Estimated by a model fitted to DFT

ML-predicted HSE predicts that a Lu substitutional on Hf next to an Al substitutional on Hf (LuHf–AlHf) in monoclinic hafnium(IV) oxide has a binding energy (positive if they attract) (between neutral defects) of 1.52 eV.
ML-r²SCAN gives Se migration by the interstitial mechanism in Si3N4 (P63/m) (β-phase, charge -2) a migration barrier of 0.21 eV.
ML-HSE gives Cu at an interstitial site next to a substitutional Te atom (Cu_{i}–Te_{Si}) in diamond cubic elemental silicon (No. 227) a binding energy (positive if they attract) (Te_Si(0) + Cu_i(0) → Te_Si–Cu_i(0)) of 0.61 eV.
surrogate HSE predicts that K at an interstitial site next to a Nb substitutional on Si (K_{i}–Nb_{Si}) in alpha-quartz silicon(IV) oxide has a binding energy (positive if they attract) (between neutral defects) of 3.09 eV.